Compound	Symmetry	Functional	Remark	Predicted band gap [eV]
RaAgAs	P-62m	ML-HSE06	-	0.26
NbBiBa2O6	R-3	ML-HSE06	-	3.10
terbium(III) hydride (TbH3)	Pm-3n	ML-HSE06	4f levels left out	0.08
C10H18RhClCuN4O4	C2221	ML-HSE06	-	3.34
ZnHgMgF6	P-31c	ML-HSE06	-	4.61
LiLa2NbO6	P21/c	ML-HSE06	-	5.12
Ag2Ca2I5Br	Pbam	ML-HSE06	-	3.77
C3H6N10O2	Pc	ML-G0W0 with spin-orbit coupling	-	5.25
DyInO3	Pnma	ML-HSE06	4f levels left out	4.25
ZrTaP2Pt12	P4/mmm	ML-HSE06	-	0.00
CoNi2S6	P-3	ML-HSE06	-	0.00
Ti3PbMg4O12	Im-3m	ML-HSE06	-	3.21
CsW4O12	Im-3m	ML-HSE06	-	0.00
HfGe2N4	R-3m	ML-HSE06	-	2.53
SnBe2Zr3Te2S4	P2/m	ML-HSE06	-	0.00
Ti12IO19	Pmmn	ML-HSE06	-	1.02
Na2Ca2SiPdO7	P21	ML-HSE06	-	2.81
HfLiRbTe3	Cmcm	ML-HSE06	-	0.83
SnMgGe2As4	I-4	ML-HSEsol	-	0.34
SnLi4O4	P2/c	ML-HSE06	-	4.83
B6Ga11TaO28	C2	ML-HSE06	-	5.33
CuSc4LiO8	Cmmm	ML-GW (G0W0@r2SCAN)	-	2.38
Fe2In3Br8	P1	ML-HSE06	-	2.08
BiZnCa3KI12Cl6	R3m	ML-HSE06	-	2.18
Ba18Tb10Dy5Ta6I9	P-31c	ML-HSE06	4f levels left out	0.00
Hf3Sr2O8	P21/c	ML-PBE0	-	6.55
ScNi2SbO6	P21/c	ML-HSE06	-	4.65
BiHf4N3	P63/mmc	ML-HSE06	-	0.00
La14In2O23(O2)	P1	ML-HSE06	-	3.35
SrVGeAs3S2	P-1	ML-HSE06	-	0.96
BaCeCuTe3	Cmcm	ML-HSE06	-	1.54
Ge9W4Se4S19	P3	ML-HSE06+D3	-	1.54